Ga7Si5Sb20Se68 glass / an ML model of a learned potential / mass density ρm: 4.72 g/cc
SnMg3O4 (Cmmm) / ML-r2SCAN (remark: without LO-TO splitting) / highest optical phonon frequency at Γ: 568 cm-1
amorphous Si63Mg26W11 oxynitride with 16% N / ML-r2SCAN with HSE06's shift (remark: a learned potential made the glass; this method failed a lab check) / estimated optical band gap Eg from the Tauc plot: 4.65 eV
Si0.21875Ge0.71875Sn0.0625/Ga0.5In0.5P heterojunction on a (110) Si0.5Ge0.5 substrate / ML-HSE06 with spin–orbit coupling (remark: this method failed a lab check) / VBO (first layer − the second layer): 0.93 eV